Estimated by a model fitted to DFT

[ML-predicted HSE] monoclinic zirconium dioxide, pair made of oxygen-site chlorine and zirconium-site manganese (Cl_O–Mn_Zr) (remark: shallow levels aren't counted): (0/-) acceptor level above the valence band = 2.67 eV
[ML-HSE] 4H-silicon carbide, pair made of carbon-site boron and carbon-site cadmium (B_C–Cd_C) (remark: shallow levels aren't counted): (2+/+) double donor level above the valence band = 0.03 eV
[surrogate HSE] β-gallium(III) oxide, pair made of oxygen-site carbon and gallium-site niobium (C_O–Nb_Ga) (remark: shallow levels aren't counted): (2+/+) double donor level below the conduction band = 1.61 eV
[ML-HSE] hexagonal lanthana, pair made of lanthanum-site titanium and the iron interstitial (Ti_La–Fe_i): E_bind (Ti_La (q = +1) + Fe_i (q = +3) ⇌ (Ti_La–Fe_i) (q = +4), energy released on pairing) = 0.36 eV